Calculated results with some random noise added

{"formula": "GaN", "case": "Sn atom at an interstitial site in charge state +4, wurtzite", "xc": "approximate r2SCAN", "remark": "In r2SCAN a form with the displaced host atom further from the guest, or the host further rearranged, lies up to 0.5 eV below the lowest compact form", "migration barrier (within the (0 0 1) plane) [eV]": 1.82}
{"formula": "GaSb", "case": "diffusing N interstitials in charge state 0, zinc-blende, unpaired electrons: 1", "xc": "approximate HSE06", "remark": "The search reached its limit of time before it had tried every likely hop, so a lower path is likelier than usual; The final single points moved r2SCAN's barrier by +0.23 eV, so it depends on the k-points, or on which electronic state a run finds", "energy barrier for diffusion (excluding formation) (in all three dimensions) [eV]": 0.67}
{"formula": "SnO2", "sg": "P42/mnm", "case": "C substituting O and migrating via a O vacancy [0], rutile, unpaired electrons: 2", "xc": "approximate HSE06", "remark": "At the lowest form or the saddle a carrier is only weakly bound, and spreads over much of the supercell", "activation energy for migration (along [0 0 1]) [eV]": 2.42}
{"formula": "TiO2", "case": "substitutional Si on the Ti sublattice diffusing with a Ti vacancy with charge -4, rutile", "xc": "approximate r2SCAN", "migration barrier (in all three dimensions) [eV]": 1.48}
{"formula": "SiO2", "sg": "P3221", "case": "interstitially diffusing C in the 0 charge state, α-quartz", "xc": "approximate r2SCAN", "remark": "The r2SCAN search in 72 sites also met a path whose top is at only about 2.5 eV; The lowest form's or the saddle's largest moves, in the smaller cell and then in HSE06, add up to over 0.8 Å, so HSE06's value is less sure", "hopping barrier for long-range diffusion (in all three dimensions) [eV]": 3.63}
{"formula": "Y2O3", "case": "Ge interstitial with charge +4, bixbyite", "xc": "approximate r2SCAN", "migration barrier (in all three dimensions) [eV]": 1.52}
{"formula": "Ga2O3", "sg": "C2/m", "case": "Cu atom at an interstitial site, q = +2, β-phase, unpaired electrons: 1", "xc": "approximate r2SCAN", "energy barrier for diffusion (excluding formation) (along [0 1 0]) [eV]": 0.27}
{"formula": "BN", "sg": "F-43m", "case": "Sc migration by the vacancy mechanism, zinc-blende, on B's site, paired with a vacancy of B, charge -3", "xc": "approximate HSE06", "long-range migration barrier (in all three dimensions) [eV]": 4.52}